Machine-learning estimates, not calculations

compound; space group; system; method; result
Cu2O; Pn-3m; Pd migration by the interstitial mechanism, cuprite, charge +2; estimated r2SCAN; hopping barrier for long-range diffusion 0.82 eV
GaSb; F-43m; Ru migration by the interstitial mechanism, zinc-blende, charge +1; ML-predicted HSE06; hopping barrier for long-range diffusion 0.7 eV
Al2O3; -; P_O with a neighbouring V_O in charge state +1, θ-phase; estimated HSE06; hopping barrier for long-range diffusion 2.79 eV
bulk 2H-MoS2; -; diffusing In interstitials in the +3 charge state; surrogate r2SCAN; activation energy for migration 1.3 eV
In2O3; Ia-3; +2 state of the Ge interstitial, bixbyite; ML-predicted r2SCAN; rate-limiting migration barrier 1.39 eV
tetragonal ZrO2; -; Au atom at an interstitial site carrying total charge +1; estimated r2SCAN; energy barrier for diffusion (excluding formation) 1.54 eV
AlN; -; Sb interstitial in charge state +1, wurtzite; estimated r2SCAN; kinetic barrier to long-range diffusion 1.65 eV
diamond; -; substitutional Fe on the C sublattice diffusing with a C vacancy in charge state -1; ML-HSE06; migration barrier 7.22 eV
ZrN; Fm-3m; Re migration by the vacancy mechanism, rock-salt, on N's site, paired with a vacancy of N; ML-r2SCAN; migration energy 3.91 eV
Si; Fd-3m; Cr(i), q = +1, diamond-cubic; ML-estimated r2SCAN; long-range migration barrier 0.86 eV
GeO2; -; mobile interstitial Sb carrying total charge +1, rutile; surrogate r2SCAN; rate-limiting migration barrier 0.87 eV
fcc Cu; -; H_Cu + V_Cu complex; ML-predicted r2SCAN; migration barrier 0.61 eV
ZnS; F-43m; Te migration by the interstitial mechanism, zinc-blende, charge 0; surrogate r2SCAN; migration barrier 0.7 eV
rhombohedral YOF; -; Ru interstitial with charge +1; ML-predicted r2SCAN; rate-limiting migration barrier 2.12 eV
zinc-blende BAs; -; diffusing Mn interstitials in charge state -1; surrogate r2SCAN; kinetic barrier to long-range diffusion 1.43 eV
SiO2; P3221; interstitial S diffusion, α-quartz, charge +2; ML-r2SCAN; migration barrier 0.76 eV